Surrogate-model predictions

[ML-estimated r²SCAN+rVV10] PtIn2(111) on top of Na3As(0001) (remark: this method failed a lab check: work of separation): ideal work of separation (W_sep) = 0.83 J/m²
[ML-estimated r²SCAN+rVV10] Pd2Si(10-10) on top of Co2MnSn(111): ideal work of separation (W_sep) = 3.99 J/m²
[ML-estimated r²SCAN+rVV10] Cu2S(101) on top of CdTe(110): ideal work of separation (W_sep) = 0.41 J/m²
[ML-estimated r²SCAN+rVV10] GaP(110) on top of cubic C(100): ideal work of separation (W_sep) = 3.61 J/m²